Estimates, from a fitted model

Columns: ML-estimated maximum zone-centre phonon frequency [meV]; ML-estimated total thermal conductivity [W/mK]; ML-estimated volume per atom V₀ [Å³/atom]; ML-estimated heat of formation [eV per atom]; ML-estimated isotropic shear modulus [GPa]
SrPr2Mn2O7 | 78.6, 3.18, 12.7, -3.01, 71